Estimates, from a fitted model

ML-estimated melting point [K]
TiCs₂H₆, 807
EuCs₃I₆, 847
Bi₃Ba₅, 1535
Ga₂BeO₄, 1906
Zr(AsO4)F, 1497
MnY₂S₄, 1797
MoScCd, 1574
Rb2Br4Sn, 707